Estimates, from a fitted model

Columns: ML-estimated C_44 [gigapascals]; ML-estimated microhardness [GPa]
ScCr2O4 = 84 14
YbNi1.96Pd0.04 = 51 4.0
Sr4Al6O12Te = 41.7 6.0
K6Mo11O36 = 16.0 2.5
Mo2.3Pt1.7 (P63/mmc) = 104 7.2
MgICl3 = 5.6 1.1
Ta0.9Ti0.1C0.93 = 213 28
SrMg(SiO3)2 = 70 7.6
Hf2Sc3 = 39.3 1.8
MgTl2 = 8.6 0.64
Ge3Se5 (I4/mcm) = 12.0 1.1
Cs2Gd3Se11 = 13.9 1.6
ReNF4 = 8.9 2.3
GeP2 = 31.2 4.5
V0.73Nb0.27 (Im-3m) = 33.6 2.8
Ga2CuO4 = 83 10
HoNi1.6Zr0.4B2C = 85 11
Fe2AuF7 = 23.0 3.3
Gd0.96Ce0.04 = 22.0 0.69
Ni3Sb7 = 38.6 4.5
Na3Cr2Br9 = 6.7 0.9
TlCaF3 (Pm-3m) = 21.5 1.6
Sr(HS)2 = 10.6 1.2
SrBrCl = 13.4 0.46